Surrogate-model predictions for possibly hypothetical materials.

We ran ML-DFT (r2SCAN) on orthorhombic AuGe3P8Sc4 (Pnma, no. 62) and found that its total density of states (TDOS) at EF is 0.195 per eV per atom.
When hexagonal C2GaHf4S (P-6m2, no. 187) is calculated with ML-r²SCAN+rVV10, the total density of states (TDOS) at EF is 0.192 per eV per atom.